Estimated by a model fitted to DFT

crystal, method, remark, work per unit area to separate the interface into two free surfaces [J m-2]
YbIn (100)/LaSF (001) stack, ML-r²SCAN+rVV10, this method failed a lab check: work of separation, 1.17
Nb₃Si (100)/A15 W (100) stack, ML-r²SCAN+rVV10, -, 5.74
Fddd TiGe2(010) on P21/c Co2Al9(001), ML-r²SCAN+rVV10, -, 2.39
CrB₄ (101)/Cu₂SnTe₃ (101) stack, ML-r²SCAN+rVV10, -, 1.57
TiSe₂ (0001)/Y₄C₅ (100) stack, ML-r²SCAN+rVV10, -, 1.66
LaYO₃ (100)/BaPbO₃ (121) stack, ML-r²SCAN+rVV10, -, 1.96
Pm-3n W(100) on Ibam SiS2(010), ML-r²SCAN+rVV10, this method failed a lab check: work of separation, 1.4
P4132 Ta3Al2C(110) on Pm-3m K3AuO(110), ML-r²SCAN+rVV10, this method failed a lab check: work of separation, 1.77
Pm-3m TiRe(100) on P4/mbm Nb3B2(100), ML-r²SCAN+rVV10, -, 5.85
Ta₃Al₂C (110)/Os (0001) stack, ML-r²SCAN+rVV10, -, 4.9
P63/mmc TiSe(10-10) on I4/mcm Zr2Si(001), ML-r²SCAN+rVV10, -, 2.67
Pm-3m NbO(100) on F-43m ScAuSn(100), ML-r²SCAN+rVV10, this method failed a lab check: work of separation, 2.27
Ni₃Sn₄ (001)/YAg (110) stack, ML-r²SCAN+rVV10, -, 2.37
Hf₃AlN (010)/hexagonal Co (0001) stack, ML-r²SCAN+rVV10, -, 4.46
GeSb₂Te₄ (0001)/CaF₂ (110) stack, ML-r²SCAN+rVV10, -, 0.26
AgGaS₂ (110)/KErS₂ (101̄1) stack, ML-r²SCAN+rVV10, -, 0.5